Surrogate-model predictions for possibly hypothetical materials.

ML-HSE06 with spin–orbit coupling run on GaAsSb (50% Sb)/In0.5Ga0.5P0.5Sb0.5 interface, pseudomorphic on GaAs(001) (remark: this method failed a lab check) finished: valence-band offset (GaAs0.5Sb0.5 minus In0.5Ga0.5P0.5Sb0.5) = 0.0 eV
ML-HSE06 with spin–orbit coupling run on Hg0.5625Zn0.4375Se/Zn0.375Cd0.1875Mg0.4375S0.375Se0.625 on MgSe(110) (remark: this method failed a lab check) finished: valence-band offset (Hg0.5625Zn0.4375Se minus Zn0.375Cd0.1875Mg0.4375S0.375Se0.625) = 0.8 eV
ML-HSE06 with spin–orbit coupling run on SiGe (87.5% Ge)/In0.0625Al0.9375As0.5P0.5 interface, pseudomorphic on GaAs(001) (remark: this method failed a lab check) finished: valence-band offset (Si0.125Ge0.875 minus In0.0625Al0.9375As0.5P0.5) = 1.3 eV
ML-HSE06 with spin–orbit coupling run on SiGe (90.625% Ge)/SiGe (96.875% Ge) interface, pseudomorphic on Si(110) (remark: this method failed a lab check) finished: valence-band offset (Si0.09375Ge0.90625 minus Si0.03125Ge0.96875) = -0.1 eV
ML-HSE06 with spin–orbit coupling run on MgSTe (68.75% Te)/CdTe interface, pseudomorphic on ZnTe(001) (remark: this method failed a lab check) finished: valence-band offset (MgS0.3125Te0.6875 minus CdTe) = -0.9 eV
ML-HSE06 with spin–orbit coupling run on In0.5Al0.125Ga0.375As/GaPSb (50% Sb) interface, pseudomorphic on InP(001) (remark: this method failed a lab check) finished: valence-band offset (In0.5Al0.125Ga0.375As minus GaP0.5Sb0.5) = -0.4 eV
ML-HSE06 with spin–orbit coupling run on AlGaAs (12.5% Al)/Al0.125Ga0.875As0.6875Sb0.3125 interface, pseudomorphic on AlAs(001) (remark: this method failed a lab check) finished: valence-band offset (Al0.125Ga0.875As minus Al0.125Ga0.875As0.6875Sb0.3125) = -0.5 eV
ML-HSE06 with spin–orbit coupling run on SiGe (46.875% Ge)/Si0.6875Ge0.28125Sn0.03125 interface, pseudomorphic on Si0.75Ge0.25(001) (remark: this method failed a lab check) finished: valence-band offset (Si0.53125Ge0.46875 minus Si0.6875Ge0.28125Sn0.03125) = 0.1 eV
ML-HSE06 with spin–orbit coupling run on GaAsP (43.75% P)/In0.5625Ga0.4375As0.3125P0.6875 interface, pseudomorphic on AlAs0.1875P0.8125(001) (remark: this method failed a lab check) finished: valence-band offset (GaAs0.5625P0.4375 minus In0.5625Ga0.4375As0.3125P0.6875) = -0.1 eV
ML-HSE06 with spin–orbit coupling run on MgS/Al0.875Ga0.125As0.8125P0.1875 on Hg0.625Cd0.375S(001) (remark: this method failed a lab check) finished: valence-band offset (MgS minus Al0.875Ga0.125As0.8125P0.1875) = -2.0 eV
ML-HSE06 with spin–orbit coupling run on In0.4375Ga0.5625As0.5P0.5/In0.9375Ga0.0625As0.75P0.25 interface, pseudomorphic on InP(110) (remark: this method failed a lab check) finished: valence-band offset (In0.4375Ga0.5625As0.5P0.5 minus In0.9375Ga0.0625As0.75P0.25) = -0.2 eV
ML-HSE06 with spin–orbit coupling run on SiGe (75% Ge)/InGaP (6.25% In) interface, pseudomorphic on Si0.9375Ge0.0625(110) (remark: this method failed a lab check) finished: valence-band offset (Si0.25Ge0.75 minus In0.0625Ga0.9375P) = 1.0 eV